Compound; Theory; Energy per unit interface area [J/m²]
AgZn contact to BP(001); ML-r²SCAN; 1.06